W3Ta on amorphous Al2O3 with 2 O/nm² between them was studied in ML-DFT (r2SCAN) (remark: a learned potential made the glass), where its work of separation with slabs frozen at the interface geometry equals 2.40 J m-2.
Within ML-DFT (r2SCAN), largely disordered La on amorphous HfSiO4 with 7 O/nm² between them (remark: a learned potential made the glass) is found to have a work of separation with slabs frozen at the interface geometry of 2.92 J m-2.
Mo3Ga/a-Al2O3 was studied in ML-DFT (r2SCAN) (remark: a learned potential made the glass), where its work of separation with slabs frozen at the interface geometry equals 1.23 J m-2.
GaSc on amorphous Al2O3 was studied in ML-DFT (r2SCAN) (remark: a learned potential made the glass), where its work of separation with slabs frozen at the interface geometry equals 2.82 J m-2.
largely disordered BeHf/a-ZrO2 was studied in ML-DFT (r2SCAN) (remark: a learned potential made the glass), where its work of separation with slabs frozen at the interface geometry equals 4.60 J m-2.
AgTa/a-ZrO2, with 2 O/nm² at the interface was studied in ML-DFT (r2SCAN) (remark: a learned potential made the glass), where its work of separation with slabs frozen at the interface geometry equals 2.36 J m-2.
crystalline Ta3BeN4/a-HfO2, with 4.5 O/nm² at the interface was studied in ML-DFT (r2SCAN) (remark: a learned potential made the glass), where its work of separation with slabs frozen at the interface geometry equals 4.93 J m-2.
AuBa/a-ZrO2 was studied in ML-DFT (r2SCAN) (remark: a learned potential made the glass), where its work of separation with slabs frozen at the interface geometry equals 2.09 J m-2.
crystalline W3TlN4 on amorphous ZrO2 with 7 O/nm² between them was studied in ML-DFT (r2SCAN) (remark: a learned potential made the glass), where its work of separation with slabs frozen at the interface geometry equals 3.43 J m-2.
largely disordered Be3Pt/a-HfSiO4 was studied in ML-DFT (r2SCAN) (remark: a learned potential made the glass), where its work of separation with slabs frozen at the interface geometry equals 2.37 J m-2.
Within ML-DFT (r2SCAN), crystalline Pt on amorphous SiO2 (remark: a learned potential made the glass) is found to have a work of separation with slabs frozen at the interface geometry of 0.39 J m-2.
Within ML-DFT (r2SCAN), Sc3Sn/a-HfO2 (remark: a learned potential made the glass) is found to have a work of separation with slabs frozen at the interface geometry of 3.48 J m-2.
Sn3Co/a-HfO2, with 7 O/nm² at the interface was studied in ML-DFT (r2SCAN) (remark: a learned potential made the glass), where its work of separation with slabs frozen at the interface geometry equals 2.36 J m-2.
crystalline TiWC2/a-HfSiO4 was studied in ML-DFT (r2SCAN) (remark: a learned potential made the glass), where its work of separation with slabs frozen at the interface geometry equals 0.92 J m-2.
crystalline Rh3Nb/a-HfO2 was studied in ML-DFT (r2SCAN) (remark: a learned potential made the glass), where its work of separation with slabs frozen at the interface geometry equals 2.75 J m-2.
largely disordered LaMo/a-HfO2, with 2 O/nm² at the interface was studied in ML-DFT (r2SCAN) (remark: a learned potential made the glass), where its work of separation with slabs frozen at the interface geometry equals 3.50 J m-2.
Ti3Nb/a-Al2O3 was studied in ML-DFT (r2SCAN) (remark: a learned potential made the glass), where its work of separation with slabs frozen at the interface geometry equals 3.92 J m-2.
MoSr/a-SiO2 was studied in ML-DFT (r2SCAN) (remark: a learned potential made the glass), where its work of separation with slabs frozen at the interface geometry equals 2.55 J m-2.
crystalline Y3ScC4/a-HfO2, with 7 O/nm² at the interface was studied in ML-DFT (r2SCAN) (remark: a learned potential made the glass), where its work of separation with slabs frozen at the interface geometry equals 2.96 J m-2.
Within ML-DFT (r2SCAN), largely disordered Sc3Al/a-ZrO2 (remark: a learned potential made the glass) is found to have a work of separation with slabs frozen at the interface geometry of 4.85 J m-2.
crystalline HfTaN2/a-SiO2 was studied in ML-DFT (r2SCAN) (remark: a learned potential made the glass), where its work of separation with slabs frozen at the interface geometry equals 0.62 J m-2.
Within ML-DFT (r2SCAN), crystalline Al3MoC4 on amorphous HfO2 with 4.5 O/nm² between them (remark: a learned potential made the glass) is found to have a work of separation with slabs frozen at the interface geometry of 3.45 J m-2.
Within ML-DFT (r2SCAN), Cu3Bi/a-HfO2 (remark: a learned potential made the glass) is found to have a work of separation with slabs frozen at the interface geometry of 0.37 J m-2.
crystalline Sn3TiN4/a-ZrO2 was studied in ML-DFT (r2SCAN) (remark: a learned potential made the glass), where its work of separation with slabs frozen at the interface geometry equals 1.50 J m-2.
Within ML-DFT (r2SCAN), CaHf on amorphous ZrO2 (remark: a learned potential made the glass) is found to have a work of separation with slabs frozen at the interface geometry of 3.49 J m-2.
Within ML-DFT (r2SCAN), crystalline RuTc/a-HfSiO4, with 4.5 O/nm² at the interface (remark: a learned potential made the glass) is found to have a work of separation with slabs frozen at the interface geometry of 1.15 J m-2.
Within ML-DFT (r2SCAN), crystalline W3TiN4/a-HfO2 (remark: a learned potential made the glass) is found to have a work of separation with slabs frozen at the interface geometry of 2.39 J m-2.
BeSr on amorphous HfO2 with 7 O/nm² between them was studied in ML-DFT (r2SCAN) (remark: a learned potential made the glass), where its work of separation with slabs frozen at the interface geometry equals 3.07 J m-2.
Within ML-DFT (r2SCAN), CdLu/a-ZrO2 (remark: a learned potential made the glass) is found to have a work of separation with slabs frozen at the interface geometry of 3.60 J m-2.
Ga3Sr/a-Al2O3 was studied in ML-DFT (r2SCAN) (remark: a learned potential made the glass), where its work of separation with slabs frozen at the interface geometry equals 1.50 J m-2.
CoGa/a-Al2O3 was studied in ML-DFT (r2SCAN) (remark: a learned potential made the glass), where its work of separation with slabs frozen at the interface geometry equals 0.75 J m-2.
CoTa/a-SiO2 was studied in ML-DFT (r2SCAN) (remark: a learned potential made the glass), where its work of separation with slabs frozen at the interface geometry equals 1.79 J m-2.